According to ML-r2SCAN+rVV10, bilayer NiPS3 (remark: this method failed a lab check) has an energy per unit area required to separate the layers of 0.276 J/m2.
According to ML-r2SCAN+rVV10, monolayer PbI2 on Cu(100) has an unrelaxed interfacial cleavage energy of 0.48 J/m2.
At the ML-r2SCAN+rVV10 level, UBi3Au2Se8S4 (I-42m) shows a formation energy from the elements of -0.39 eV per atom.
According to ML-r2SCAN+rVV10, non-crystalline Si0.52Ta0.31Ge0.17O2.16 (remark: a learned potential made the glass) has an energy of formation from the elements of -2.77 eV per atom.
At the ML-DFT-r2SCAN level, a-Fe0.72Si0.2B0.08 (remark: a learned potential made the glass) shows an energy of formation from the elements of -0.06 eV per atom.
At the ML-DFT-r2SCAN level, DyPu3Al9P2Pt8 (P-6m2) shows a plasma frequency of 2.21 eV.
At the ML-DFT-r2SCAN level, Mg4Zn5 (I4/mmm) shows an estimated Eg of 0.00 eV.
At the ML-r2SCAN+U level, SrIn2VO6 (C2/c) shows a conduction-band effective mass of 4.9 m0.
According to ML-DFT-HSE06, the potassium vacancy (V_K) in K7BaCr2Ag21S18 (C2/m) (remark: further charges may be stable) has a trap level Et − Ev (0/1-) of 0.09 eV.
According to ML-r2SCAN+rVV10, non-crystalline Si0.52Al0.3Ca0.18O1.67 (remark: a learned potential made the glass) has an E of 78 GPa.
According to ML-r2SCAN+rVV10, an InGaSb2(112) [zincblende (110)]/Gd2O3(110) stack (remark: this method failed a lab check) has a work per unit area to separate the interface into two free surfaces of 0.57 J/m2.
According to ML-DFT-r2SCAN, a-Co0.7Nb0.16Hf0.14 (remark: a learned potential made the glass; the modulus is about 15% above a fully relaxed glass's) has an E of 144 GPa.
At the ML-r2SCAN+rVV10 level, Ba3CuAg2As3 (R3) shows an average linear thermal expansion coefficient at 300 K of 15.1 ×10⁻⁶ K⁻¹.
At the ML-DFT-r2SCAN level, a neutral Dy vacancy in Dy2Si2O7 (C2/m) (Dy-rich) shows a ΔEf of 15.71 eV.
At the ML-HSE06 with spin–orbit coupling level, the interface of AlxGa1−xSb (x = 0.9375) with In0.6875Al0.3125As0.375Sb0.625 (substrate: InP(001)) (remark: this method failed a lab check) shows an Ev(Al0.9375Ga0.0625Sb) - Ev(In0.6875Al0.3125As0.375Sb0.625) of -0.16 eV.
According to ML-r2SCAN+rVV10, Se13H20BrNO4 (P-1) has a formation energy from the elements of -0.37 eV per atom.
At the ML-r2SCAN+rVV10 level, non-crystalline Al0.45Hf0.4Lu0.15O1.7 (remark: a learned potential made the glass) shows an energy of formation from the elements of -3.53 eV per atom.
At the ML-DFT-r2SCAN level, Sc2GeP (R-3m) shows a bulk modulus of 89 GPa.
According to ML-r2SCAN+rVV10 with HSE06 band edges, Ti vacancy in Ba2TiSe4 (P21/m) (in the growth that favours it most) (remark: further charges may be stable) has an E_form (EF at midgap) of 1.28 eV.
At the ML-DFT-r2SCAN level, the (100) surface of LaNiSiN (P4/nmm) shows a surface energy σ of 1.46 J/m2.
At the ML-r2SCAN with HSE06 band edges level, the HfRh3/Si(001) interface, with Mo segregation (remark: this method failed a lab check) shows a φBn of 0.59 eV.
According to ML-r2SCAN+rVV10 with HSE06 band edges, P vacancy in Fr2Zr4P6S21 (P-1) (in the growth that favours it most) (remark: further charges may be stable) has an E_form (EF at midgap) of 1.69 eV.
According to an ML model of the study of a defect (r2SCAN, against HSE06's band edges, with one trapped carrier's self-interaction removed), substitutional molybdenum on the tungsten site (Mo_W) in WO3 (Pbcm) (remark: further charges may be stable) has a defect formation energy E_f (EF at midgap, most favorable chemical potentials) of -0.19 eV.
According to ML-r2SCAN+rVV10, P63/mmc TaS2(0001) on Pn-3m SiC2N4(100), fit 2 (remark: this method failed a lab check) has a work per unit area to separate the interface into two free surfaces of 0.41 J/m2.
According to ML-DFT-r2SCAN, the (010) surface of NaGaGe2N4 (Pmn21) has an ionisation energy of 4.19 eV.
At the ML-r2SCAN+rVV10 on a learned potential's paths level, oxygen diffusion via vacancies in HgO (F-43m) (path: the easiest) shows a migration energy of 0.78 eV.
According to ML-r2SCAN with HSE06 band edges, the TiCu/CdS(0001) interface (remark: this method failed a lab check) has a φBn of -0.22 eV.
According to ML-DFT-r2SCAN, Sc2Mg2Zn (I4/mmm) has a plasma frequency of 3.71 eV.
At the ML-r2SCAN+rVV10 level, a NiAl(110)/SrP(10-10) stack (remark: this method failed a lab check) shows a work per unit area to separate the interface into two free surfaces of 1.69 J/m2.
According to ML-r2SCAN+rVV10, K2NiF4-structured Sr2TiO4(001) covered by CuAu(101) (remark: this method failed a lab check) has a reversible work per unit area to separate the interface into two free surfaces of 0.92 J/m2.
According to ML-DFT-r2SCAN, the (100) surface of Mg3(AsO4)2 (P21/c) (from the bulk band edges) has an ionisation energy of 8.41 eV.
According to ML-r2SCAN+rVV10, SrInSn4 (Immm) has an estimated Eg of 0.00 eV.